ML-DFT-r2SCAN gives Ru alloyed with Zr (T = 750 K) a Gibbs free energy of grain boundary segregation of -0.62 eV.
ML-DFT-r2SCAN predicts that Au alloyed with Cd (T = 400 K) has a Gibbs free energy of grain boundary segregation of -0.25 eV.
ML-DFT-r2SCAN predicts that Ir alloyed with La (T = 500 K) has a Gibbs free energy of grain boundary segregation of -2.19 eV.
ML-DFT-r2SCAN gives Pt alloyed with Li (T = 900 K) a Gibbs free energy of grain boundary segregation of 0.04 eV.
ML-DFT-r2SCAN predicts that Bi in hcp Co at 650 K has a Gibbs free energy of grain boundary segregation of -0.96 eV.
ML-DFT-r2SCAN gives Co alloyed with La (T = 750 K) a Gibbs free energy of grain boundary segregation of -1.97 eV.
ML-DFT-r2SCAN predicts that Ir alloyed with Sb (T = 850 K) has a Gibbs free energy of grain boundary segregation of -1.01 eV.
ML-DFT-r2SCAN gives Cu alloyed with Sr (T = 850 K) a Gibbs free energy of grain boundary segregation of -1.93 eV.
ML-DFT-r2SCAN gives B in Ru at 400 K a Gibbs free energy of grain boundary segregation of -1.69 eV.
ML-DFT-r2SCAN gives Pd alloyed with Be (T = 600 K) a Gibbs free energy of grain boundary segregation of -0.53 eV.
ML-DFT-r2SCAN gives Ta alloyed with Mg (T = 600 K) a Gibbs free energy of grain boundary segregation of -0.64 eV.
ML-DFT-r2SCAN predicts that Cl in Al at 550 K has a Gibbs free energy of grain boundary segregation of -1.41 eV.
ML-DFT-r2SCAN predicts that Ni alloyed with Nb (T = 700 K) has a Gibbs free energy of grain boundary segregation of -0.61 eV.
ML-DFT-r2SCAN gives Mn in Rh at 600 K a Gibbs free energy of grain boundary segregation of -0.13 eV.
ML-DFT-r2SCAN predicts that Cu alloyed with Ga (T = 850 K) has a Gibbs free energy of grain boundary segregation of -0.22 eV.
ML-DFT-r2SCAN gives Cu alloyed with Se (T = 650 K) a Gibbs free energy of grain boundary segregation of -0.81 eV.